Estimates for ideal, clean interfaces

Compound; Theory; Remark; Work of separation [J/m²]
Pbcn FeAl3Si2(001) grown on P4/nmm LaSF(001); estimated r2SCAN+rVV10; this method failed a lab check: work of separation; 0.97
I4/mmm Sr3Ti2O7(001) grown on F-43m InAs(100); estimated r2SCAN+rVV10; -; 0.65
I-42d ZnSnP2(110) grown on Fm-3m PbF2(110); estimated r2SCAN+rVV10; -; 0.89
Fd-3m ZrW2(110) grown on Fm-3m Ag(111); estimated r2SCAN+rVV10; -; 3.01
Cmcm Fe3Al2Si4(010) on Fm-3m RbH(110); estimated r2SCAN+rVV10; this method failed a lab check: work of separation; 0.94
I4/mmm MoSi2(001) grown on I4_1/amd Sn(110); estimated r2SCAN+rVV10; -; 1.64
P6_3/mmc Ru2B3(10-12) grown on P6_3mc AlN(10-10); estimated r2SCAN+rVV10; this method failed a lab check: work of separation; 3.24
P6_3/mmc Sr(10-10) grown on Fm-3m LaP(100); estimated r2SCAN+rVV10; this method failed a lab check: work of separation; 0.94
F-43m AlSb(100) grown on Fm-3m NaF(100); estimated r2SCAN+rVV10; -; 0.48
R-3m CaCN2(11-20) grown on Fm-3m AgCl(110); estimated r2SCAN+rVV10; -; 0.71
Fm-3m LaMg3(100) grown on Fm-3m CaSe(100); estimated r2SCAN+rVV10; this method failed a lab check: work of separation; 0.63
Ca(111)/LaInO3(010) interface; estimated r2SCAN+rVV10; this method failed a lab check: a work of adhesion's change between two substrates; 3.53
P6_3/mmc NiSb(10-10) grown on Pm-3m LaAlO3(110); estimated r2SCAN+rVV10; this method failed a lab check: work of separation; 0.69
Fm-3m LaH2(111) grown on I4_1/a HfGeO4(001); estimated r2SCAN+rVV10; this method failed a lab check: work of separation; 1.81
Fd-3m ScNi2(111) grown on Pnma Sb2Se3(100); estimated r2SCAN+rVV10; this method failed a lab check: work of separation; 2.79
Ag(111)/TaC(110) interface; estimated r2SCAN+rVV10; this method has passed no lab check, and failed one on pairs that react; 2.76
Im-3m Ir3Ge7(100) grown on Fm-3m ErAs(100); estimated r2SCAN+rVV10; -; 1.47
P6_3/mmc ZrNi3(0001) grown on I-42d CuGaS2(103); estimated r2SCAN+rVV10; this method failed a lab check: work of separation; 2.57
Fm-3m LaSe(100) grown on P4/nmm BaHCl(001); estimated r2SCAN+rVV10; this method failed a lab check: work of separation; 0.84
Pm-3m CuAu3(100) grown on C2/m CuAl(10-1); estimated r2SCAN+rVV10; -; 3.12
Pmmn RuB2(001) grown on I4/mcm Pt3Ge(101); estimated r2SCAN+rVV10; -; 4.15
R-3m TlErS2(0001) grown on P4_2/mnm ZnF2(110); estimated r2SCAN+rVV10; -; 0.25
4H SiC(10-10) on I41/amd LuVO4(110); estimated r2SCAN+rVV10; -; 1.75
Fm-3m Xe(111) grown on R-3m RbLaSe2(0001); estimated r2SCAN+rVV10; -; 0.15
I4/mcm Pt3Ge(211) grown on Fm-3m ScSb(100); estimated r2SCAN+rVV10; -; 2.24
I4/mmm HfH2(101) grown on Fm-3m Co2MnAl(100); estimated r2SCAN+rVV10; -; 3.38
Fe(110)/TaB(111) interface; estimated r2SCAN+rVV10; this method has passed no lab check, and failed one on pairs that react; 4.67
P6_3/mmc TaS2(0001) grown on Cmcm YGe(010); estimated r2SCAN+rVV10; -; 2.29
Pm-3n Nb3Te(111) grown on Fd-3m LiGa(111); estimated r2SCAN+rVV10; -; 2.48
Pm-3m CsPbCl3(110) on Pm-3m KHgF3(110); estimated r2SCAN+rVV10; -; 0.53
P6/mmm HfB2(0001) grown on Fd-3m LaMg2(111); estimated r2SCAN+rVV10; -; 4.47
Cmcm ScSi(010) grown on C2/m ZnV2O6(001); estimated r2SCAN+rVV10; this method failed a lab check: work of separation; 1.77